{"compound": "In₅Y₃O₁₂", "space_group": "P2₁/m", "system": "(101̄) face, from the bulk band edges", "method": "ML-DFT-r2SCAN", "VBM depth below vacuum [eV]": 6.14}
{"compound": "Sr₂Si₃O₈", "space_group": "P2₁", "system": "(102) face, from the bulk band edges", "method": "ML-DFT-HSE06", "VBM depth below vacuum [eV]": 6.72}
{"compound": "W₃Sb₂O₁₂", "space_group": "P3̄m1", "system": "(0001) face, from the bulk band edges", "method": "ML-DFT-r2SCAN", "VBM depth below vacuum [eV]": 7.26}
{"compound": "zinc molybdate (ZnMoO₄)", "space_group": "P2/c", "system": "(101̄) face, from the bulk band edges", "method": "ML-DFT-r2SCAN", "VBM depth below vacuum [eV]": 8.11}
{"compound": "PdK₂S₂", "space_group": "Immm", "system": "(103) face, from the bulk band edges", "method": "ML-DFT-HSE06", "VBM depth below vacuum [eV]": 4.95}
{"compound": "YCa₂SbO₆", "space_group": "P2₁/c", "system": "(101̄) face, from the bulk band edges", "method": "ML-DFT-HSE06", "VBM depth below vacuum [eV]": 7.12}
{"compound": "V₄ThO₁₂", "space_group": "Pm", "system": "(111) face, from the bulk band edges", "method": "ML-DFT-HSE06", "VBM depth below vacuum [eV]": 9.32}
{"compound": "CuBe2BS4", "space_group": "I-4", "system": "(001) surface, from the bulk band edges", "method": "ML-DFT-HSE06", "VBM depth below vacuum [eV]": 6.36}
{"compound": "MgBiO₃", "space_group": "R3", "system": "(112̄0) face, from the bulk band edges", "method": "ML-DFT-HSE06", "VBM depth below vacuum [eV]": 6.64}
{"compound": "TiSc₃K₃S₈", "space_group": "R3̄m", "system": "(011̄5) face, from the bulk band edges", "method": "ML-r2SCAN+rVV10", "VBM depth below vacuum [eV]": 4.98}
{"compound": "SnGe2Si", "space_group": "I-42d", "system": "(110) surface, from the bulk band edges", "method": "ML-DFT-r2SCAN", "VBM depth below vacuum [eV]": 4.76}
{"compound": "GeC", "space_group": "P3m1", "system": "(11-20) surface, from the bulk band edges", "method": "ML-DFT-HSE06", "VBM depth below vacuum [eV]": 5.93}